## orthorhombic CaY2Te4 (Pnma, No. 62)
ML-r2SCAN and r2SCAN+rVV10 results
electronic polarizability: 38.5 Å³ per formula unit